The ML-estimated work function of BaFRhS is on the order of 3.5 eV.
The ML-estimated work function of rhombohedral V$_2$SnSe$_6$ (R3) is on the order of 4.3 eV.